Estimated by a model fitted to DFT

Fd-3m LuIr2(110) on Fm-3m Co(110)
functional: ML-estimated r²SCAN+rVV10
work of separation (WoS): 3.66 J m-2

Pm3̄m BaMoO₃(110)/Pmmm KAuO₂(010)
functional: ML-estimated r²SCAN+rVV10
remark: this method failed a lab check: work of separation
work of separation (WoS): 0.28 J m-2

Be(0001) on an OsB₂(110) (ruthenium diboride structure) substrate
functional: ML-estimated r²SCAN+rVV10
remark: this method has passed no lab check, and failed one on pairs that react
interfacial cleavage energy: 3.9 J m-2

P6₃/mmc MnBi(101̄0)/Pm3̄m FeCo(110)
functional: ML-estimated r²SCAN+rVV10
work of separation (WoS): 2.42 J m-2

Fd3̄m Ge(100)/Fm3̄m NaI(100)
functional: ML-estimated r²SCAN+rVV10
work of separation (WoS): 0.34 J m-2

Pna2₁ ZnGeN₂(010)/P2₁/c TaON(100)
functional: ML-estimated r²SCAN+rVV10
work of separation (WoS): 2.44 J m-2

Fm3̄m YH₂(110)/I4/mmm WSi₂(001)
functional: ML-estimated r²SCAN+rVV10
work of separation (WoS): 2.17 J m-2

I4/mmm TiGa₃(001)/I4̄ ZnGa₂Se₄(001)
functional: ML-estimated r²SCAN+rVV10
remark: this method failed a lab check: work of separation
work of separation (WoS): 2.02 J m-2

Fd-3m HfW2(111) on F-43m TmNiSb(100)
functional: ML-estimated r²SCAN+rVV10
remark: this method failed a lab check: work of separation
work of separation (WoS): 3.55 J m-2

P63/mmc Mg(0001) on P63mc CdSe(0001)A
functional: ML-estimated r²SCAN+rVV10
remark: this method failed a lab check: work of separation
work of separation (WoS): 1.06 J m-2

R-3m Sb(0001) on Cmcm ZrSi2(021)
functional: ML-estimated r²SCAN+rVV10
work of separation (WoS): 0.8 J m-2

I4/mmm Pt₂Si(101)/Pbcn V₂C(111)
functional: ML-estimated r²SCAN+rVV10
work of separation (WoS): 3.57 J m-2